Estimates for ideal, clean interfaces

| Crystal | Theory | Remark | Work of separation [J/m²] |
|---|---|---|---|
| Ni3Se2(01-12) (R32) grown on Cs(100) (Im-3m) | estimated r²SCAN+rVV10 | - | 1.43 |
| HoHg(110) (Pm-3m) grown on AuSn(0001) (P6_3/mmc) | estimated r²SCAN+rVV10 | - | 2.49 |
| CaO(100) (Fm-3m) grown on Cu2CdSnS4(001) (I-42m) | estimated r²SCAN+rVV10 | - | 0.64 |
| Ni2Si(101) (Pnma) grown on Cu(100) (Fm-3m) | estimated r²SCAN+rVV10 | - | 3.56 |
| As(0001) (R-3m) grown on Pd3Sn(111) (Pm-3m) | estimated r²SCAN+rVV10 | - | 1.35 |
| P6422 TaSi2(0001) on P63/mmc WSe2(0001) | estimated r²SCAN+rVV10 | this method failed a lab check: work of separation | 0.62 |
| MgPd(110) (Pm-3m) grown on TiW(111) (Fd-3m) [bcc (111)] | estimated r²SCAN+rVV10 | - | 2.8 |
| Ti(0001)/V-terminated V3Si(111) | estimated r²SCAN+rVV10 | this method has passed no lab check, and failed one on pairs that react | 4.44 |
| CoAl2O4(100) (Fd-3m) grown on BaSrTi2O6(110) (I4mm) [perovskite (100)] | estimated r²SCAN+rVV10 | - | 2.22 |
| LaPd3(111) (Pm-3m) grown on SrS(100) (Fm-3m) | estimated r²SCAN+rVV10 | this method failed a lab check: work of separation | 0.94 |
| R3m InSe(0001) on P63/mmc MoTe2(0001) | estimated r²SCAN+rVV10 | - | 0.24 |
| Pd(100) (Fm-3m) grown on CaSnO3(10-14) (R-3) | estimated r²SCAN+rVV10 | this method failed a lab check: work of separation | 1.5 |